Within ML-r2SCAN meta-GGA, monoclinic Rb2NaNpO4 (C2/m) is found to have a conduction-band effective mass of 14.1 m0.

Within ML-r2SCAN+U, LiVO2 (R-3m) is found to have a conduction-band effective mass of 4.6 m0.

monoclinic Na2MgO2 (P21/c) was studied in ML-r2SCAN meta-GGA, where its conduction-band effective mass equals 0.40 m0.

orthorhombic Cs(NH3)2NH2 (C2221) was studied in ML-r2SCAN+rVV10, where its conduction-band effective mass equals 0.47 m0.

Within ML-r2SCAN+rVV10, monoclinic Li2Sc2ZrTe6 (C2/m) is found to have a conduction-band effective mass of 0.58 m0.

InSbSiSe5 (P-1) was studied in ML-r2SCAN+rVV10, where its conduction-band effective mass equals 0.53 m0.

Within ML-r2SCAN+U, monoclinic BaCuO2 (barium cuprate) (C2) is found to have a conduction-band effective mass of 4.3 m0.

monoclinic C8H7BrO4 (P21/c) was studied in ML-r2SCAN+rVV10, where its conduction-band effective mass equals 5.9 m0.